a-SiO2/a-HfO2 (oxide layer: 75% Ba + 25% C) by ML-r²SCAN (remark: a learned potential made the glass; this method failed a lab check; the HfO2 is largely crystalline) → threshold voltage shift -1.288 V
SiO2/HfO2 (amorphous, oxide dipole layer with Nb/Zr = 50/50, Nb + Zr dose: 10.9×10¹⁴ atoms/cm²) by ML-r²SCAN (remark: a learned potential made the glass; this method failed a lab check; the HfO2 is largely crystalline) → threshold voltage shift -0.114 V
a-SiO2/a-HfO2 (oxide layer: 75% Sr + 25% Ga) by ML-r²SCAN (remark: a learned potential made the glass; this method failed a lab check; the HfO2 is largely crystalline) → threshold voltage shift -0.889 V
a-SiO2/a-HfO2 (oxide layer: 50% Pr + 50% Sc) by ML-r²SCAN (remark: a learned potential made the glass; this method failed a lab check; the HfO2 is largely crystalline) → threshold voltage shift -0.401 V
amorphous SiO2/HfO2 with an oxide layer of 75% Ce and 25% P by ML-r²SCAN (remark: a learned potential made the glass; this method failed a lab check; the HfO2 is largely crystalline) → threshold voltage shift -0.562 V
a-SiO2/a-HfO2 (oxide layer: 75% Be + 25% U) by ML-r²SCAN (remark: a learned potential made the glass; this method failed a lab check; the HfO2 is largely crystalline) → threshold voltage shift 0.041 V
SiO2/HfO2 (amorphous, oxide dipole layer with Gd/Lu = 50/50, Gd + Lu dose: 10.9×10¹⁴ atoms/cm²) by ML-r²SCAN (remark: a learned potential made the glass; this method failed a lab check; the HfO2 is largely crystalline) → threshold voltage shift -0.345 V
a-SiO2/a-HfO2 (oxide layer: 50% Ac + 50% Al) by ML-r²SCAN (remark: a learned potential made the glass; this method failed a lab check; the HfO2 is largely crystalline) → threshold voltage shift -0.337 V